ML-r²SCAN+U+rVV10 predicts that rhombohedral CdGe<sub>3</sub>I<sub>8</sub> (space group R-3m, rhombohedral) has an effective mass of electrons of 0.4 mₑ. ML-r²SCAN+U predicts that triclinic CaMn<sub>2</sub>PtO<sub>6</sub> (space group P-1, triclinic) has an effective mass of electrons of 2.6 mₑ. ML-r²SCAN+U predicts that MoSnPdO6 (space group P4_2nm) has an effective mass of electrons of 2.7 mₑ. ML-DFT (r2SCAN) gives ZrSn2Se6 (space group P3m1) an effective mass of electrons of 0.4 mₑ. ML-r²SCAN+rVV10 gives C10H22O2Sn (space group P-1) an effective mass of electrons of 2.4 mₑ. ML-r²SCAN+rVV10 predicts that Bi3LaTe6 (space group Cmc21) has an effective mass of electrons of 0.3 mₑ. ML-r²SCAN+rVV10 predicts that CsAgZnS2 (space group C2/c) has an effective mass of electrons of 0.4 mₑ. ML-DFT (r2SCAN) predicts that Rb4CrMoO8 (space group Cm) has an effective mass of electrons of 19 mₑ. ML-DFT (r2SCAN) gives tetragonal Li<sub>2</sub>LaGdF<sub>8</sub> (space group I-4, tetragonal) an effective mass of electrons of 48 mₑ. ML-DFT (r2SCAN) predicts that triclinic BaIrTa<sub>2</sub>O<sub>8</sub> (space group P-1, triclinic) has an effective mass of electrons of 9 mₑ. ML-DFT (r2SCAN) predicts that cubic Rb<sub>2</sub>AgScF<sub>6</sub> (space group Fm-3m, cubic) has an effective mass of electrons of 0.6 mₑ. ML-r²SCAN, without spin-orbit coupling, over all directions predicts that triclinic La<sub>7</sub>Y<sub>7</sub>VOsCl<sub>24</sub> (space group P-1, triclinic) has an effective mass of electrons of 8 mₑ. ML-DFT (r2SCAN) predicts that CsBiMgSe3 (space group Cmcm) has an effective mass of electrons of 0.3 mₑ. ML-r²SCAN+U+rVV10 gives NH4Co(HCO2)Cl2 (space group C2/c) an effective mass of electrons of 29 mₑ. ML-r²SCAN+U gives monoclinic Na<sub>2</sub>Zn<sub>2</sub>MoO<sub>6</sub> (space group Pm, monoclinic) an effective mass of electrons of 2.3 mₑ. ML-r²SCAN, over all directions gives orthorhombic Sb<sub>4</sub>Se<sub>5</sub>S (space group Amm2, orthorhombic) an effective mass of electrons of 0.26 mₑ. ML-HSE06 with spin-orbit coupling where it matters gives orthorhombic BeIn<sub>2</sub>O<sub>4</sub> (space group Pnma, orthorhombic) (carriers: electrons) an effective mass of electrons of 0.3 mₑ. ML-r²SCAN+rVV10 gives orthorhombic C<sub>16</sub>H<sub>12</sub>N<sub>6</sub>O<sub>2</sub> (space group Amm2, orthorhombic) an effective mass of electrons of 4 mₑ. ML-r²SCAN+rVV10 predicts that triclinic Mg<sub>4</sub>AgGe<sub>3</sub>Br<sub>15</sub> (space group P1, triclinic) has an effective mass of electrons of 1.2 mₑ. ML-DFT (r2SCAN) predicts that rhombohedral Ba<sub>3</sub>In(BO<sub>3</sub>)<sub>3</sub> (space group R-3, rhombohedral) has an effective mass of electrons of 0.6 mₑ. ML-DFT (r2SCAN) predicts that orthorhombic In<sub>7</sub>GeRhO<sub>8</sub> (space group Pnma, orthorhombic) has an effective mass of electrons of 0.22 mₑ. ML-DFT (r2SCAN) predicts that Na3WO3F3 (space group P2) has an effective mass of electrons of 6 mₑ. ML-r²SCAN+rVV10 gives triclinic C<sub>24</sub>H<sub>32</sub>Lu<sub>2</sub>O<sub>22</sub> (space group P-1, triclinic) an effective mass of electrons of 8 mₑ. ML-r²SCAN+rVV10 predicts that monoclinic UO<sub>2</sub>(C<sub>2</sub>O<sub>4</sub>)·3H<sub>2</sub>O (space group P2<sub>1</sub>/c, monoclinic) has an effective mass of electrons of 31 mₑ. ML-DFT (r2SCAN) gives monoclinic Na<sub>8</sub>ZnHg<sub>3</sub>Ge<sub>4</sub>S<sub>16</sub> (space group P2<sub>1</sub>/c, monoclinic) an effective mass of electrons of 0.4 mₑ. ML-r²SCAN, without spin-orbit coupling, over all directions predicts that tetragonal MgSiAs<sub>2</sub> (space group I-42d, tetragonal) has an effective mass of electrons of 0.3 mₑ. ML-r²SCAN+rVV10 predicts that tetragonal SrAl<sub>2</sub>Te<sub>4</sub> (space group P4/nbm, tetragonal) has an effective mass of electrons of 0.3 mₑ. ML-DFT (r2SCAN) gives orthorhombic Er<sub>3</sub>O<sub>2</sub>F<sub>5</sub> (space group Pnma, orthorhombic) an effective mass of electrons of 0.6 mₑ. ML-r²SCAN, over all directions gives tetragonal Li<sub>6</sub>CaTe<sub>4</sub> (space group P4<sub>2</sub>/nmc, tetragonal) an effective mass of electrons of 0.5 mₑ. ML-r²SCAN+rVV10 predicts that monoclinic K<sub>6</sub>AuH<sub>3</sub>Br<sub>2</sub> (space group C2/m, monoclinic) has an effective mass of electrons of 0.8 mₑ. ML-DFT (r2SCAN) gives YAu3Sc4O12 (space group Im-3) an effective mass of electrons of 1.6 mₑ. ML-r²SCAN+rVV10 gives Zn4Ge2O7(O3) (space group Pnc2) an effective mass of electrons of 0.5 mₑ.